# Output of a DFT surrogate

ML-r2SCAN gives the (111) cubic RuRe<sub>3</sub> surface in Pm-3m a surface energy of 2.77 J/m².
ML-r2SCAN+rVV10 predicts that triclinic BeAl<sub>2</sub>Te<sub>5</sub>AsP in P-1 (remark: without LO-TO splitting) has a highest zone-center phonon of 537 cm⁻¹.
ML-r2SCAN predicts that monoclinic Fr<sub>3</sub>CsGe<sub>2</sub>Cl<sub>9</sub>F<sub>3</sub> in P2<sub>1</sub> has an electron effective mass of 0.72 electron masses.
ML-r2SCAN with HSE06 band edges gives the interface between LaIr<sub>5</sub> and O-terminated diamond(110) (remark: this method failed a lab check) an electron barrier of 3.53 eV.
ML-r2SCAN+rVV10 gives 75SiO<sub>2</sub>–19Al<sub>2</sub>O<sub>3</sub>–6MgO glass (mol%) (remark: a learned potential made the glass) a Young's modulus of 81 GPa.
ML-r2SCAN+rVV10 with HSE06 band edges predicts that the F-43m BP(110)/Fd-3m MgGa<sub>2</sub>S<sub>4</sub>(100) interface has a valence offset (film less substrate) of 1.48 eV.
ML-r2SCAN predicts that triclinic Na<sub>5</sub>AlGe<sub>5</sub>Te<sub>2</sub>O<sub>20</sub> in P-1 has a static dielectric constant of 9.6.
ML-r2SCAN+rVV10 gives trigonal ScBiTe<sub>2</sub>Pb<sub>2</sub> in P-3 a formation energy of -0.63 eV per atom.
ML-r2SCAN predicts that the (0001) trigonal Ba<sub>3</sub>Pb<sub>4</sub>Si<sub>2</sub> surface in P-3m1 has a work function of 2.13 eV.
ML-r2SCAN predicts that orthorhombic ScPd<sub>5</sub>Ga<sub>4</sub> in Amm2 has a shear modulus of 45.0 GPa.
ML-r2SCAN gives monoclinic BaRh<sub>8</sub>As<sub>2</sub> in C2/m a plasma frequency of 2.93 eV.
ML-r2SCAN+rVV10 gives P<sub>0.58</sub>Sr<sub>0.23</sub>Zr<sub>0.19</sub>O<sub>1.576</sub>N<sub>0.323</sub> glass (remark: a learned potential made the glass) a density of 3.63 g/cm³.